Task: estimate the ML-r²SCAN result for Zr3TiNb7V [P4_2/m].
Answer: zero point energy 27 meV/atom

Task: estimate the ML-r2SCAN+rVV10 result for BaZr2Se2S4 [P6_3mc].
Answer: distance to the next conduction band 0.0 eV

Q: What does ML-r²SCAN give for Ti7Al2Ni3Mo9Rh2 [C2]?
A: The interband ε2 (1.25 eV) is 50.

Q: What does ML-r²SCAN give for Ga4Sc2O9 [P-3c1]?
A: The highest phonon frequency is 736 cm-1.

Q: What does ML-r2SCAN+rVV10 give for C14H16CdN2O6S [C2/c]?
A: The bulk over shear modulus is 2.7.

Task: estimate the ML-r²SCAN result for C16H11ClN2O4 [P-1] (for T = 300 K).
Answer: lattice thermal conductivity 1.8 W/(m K)

Q: What does ML-r²SCAN give for LuCuOS [P4/nmm]?
A: The electron mass (in the ab plane) is 0.3 m_e.

Task: estimate the ML-r²SCAN result for Ca2BePtSn4 [Amm2].
Answer: elastic constant (C33) 96 GPa